hexagonal Ca1 Sn2 Zn3 [#191]
functional: ML-r2SCAN
resistivity ρ at 300 K: 33.7 μΩ-cm

Ba₃Ta on an Al₂O₃ substrate
functional: ML-r2SCAN
remark: a learned potential made the glass; this method failed a lab check
effective work function of the metal on the dielectric: 3.26 eV

AlP(001) covered by Zr₅Ge₃
functional: ML-r2SCAN
interface energy E_int: 0.49 J/m^2

orthorhombic Al2 Li1 P1 S2 [#58]
functional: ML-r2SCAN+rVV10
elastic shear modulus: 27.5 GPa

Al2SnO5 [Cmcm]
functional: ML-r2SCAN
αV/3 at 300 K: 6.1 ppm/°C

tetragonal As1 Cd1 F1 Sr1 [#129]
functional: ML-r2SCAN+rVV10
isotope-pure κph at T = 300 K, averaged over directions (BTE, r2SCAN): 3.02 W/mK

monoclinic Ga1 Mo1 Te2 (100) surface [#12]
functional: ML-r2SCAN+rVV10
surface energy per unit area: 0.19 J/m^2

CaNb8O14 [Pbam], neutral Ca vacancy, Ca-rich
functional: ML-r2SCAN
defect formation energy: 5.16 eV

GaN(10-10) covered by PtGa₂
functional: ML-r2SCAN
interface energy E_int: 1.44 J/m^2

BeTe(110) covered by VB₂
functional: ML-r2SCAN
interface energy E_int: 1.83 J/m^2

In₀.₃₁₂₅Ga₀.₆₈₇₅As₀.₁₂₅Sb₀.₈₇₅/InP₀.₁₈₇₅As₀.₈₁₂₅ heterostructure, strained to InAs (001)
functional: ML-HSE06 + SOC
remark: this method failed a lab check
valence band step from InAs₀.₈₁₂₅P₀.₁₈₇₅ to In₀.₃₁₂₅Ga₀.₆₈₇₅As₀.₁₂₅Sb₀.₈₇₅: 0.69 eV

amorphous Fe50B37Si13
functional: ML-r2SCAN
remark: a learned potential made the glass
density: 6.37 g cm⁻³

hexagonal Cs1 N6 Nb2 Sr1 [#186]
functional: ML-r2SCAN
heat of formation: -0.75 eV per atom

monoclinic As2 Cs3 K1 O5 [#8]
functional: ML-r2SCAN and HSE06
static εr: 7.8

NaTaN2 [Pmmn]
functional: ML-r2SCAN+rVV10
heat of formation: -1.15 eV per atom

MnIr(112)/RbCl(100) interface
functional: ML-r2SCAN+rVV10
remark: this method failed a lab check
interfacial work of separation: 0.67 J/m^2